ML estimates (not simulated directly)

Compound	Symmetry	Functional	Debye temperature [K]
SiPtAl	Cmce	ML-r2SCAN	347
Mg7Cr3SnSb6Ru5	R-3m	ML-r2SCAN	353
AgSn3	C2/m	ML-r2SCAN	176
Cu2PtO6	Immm	ML-r2SCAN	444
Ag7Pd	Fm-3m	ML-r2SCAN	239
BaSi2Pd6Ru	Cmmm	ML-r2SCAN	289
V3OsGa2C2	P3m1	ML-r2SCAN	544
CoMgLiF6	C2/c	ML-r2SCAN	529
ScF3	C2/c	ML-r²SCAN+U	426
Rh5V4Sn	P4/mmm	ML-r2SCAN	440
Cr5KSe8	C2/m	ML-r2SCAN	286
AuBi2O5	P4/ncc	ML-r2SCAN	245
HgIrNb2	P-3m1	ML-r2SCAN	222
ordered Sr0.4Ca0.6Sn	P4/mmm	ML-r2SCAN	236
NiBa3Sr	P-1	ML-r²SCAN+rVV10	115
GaRh4In2As3	P-4m2	ML-r2SCAN	274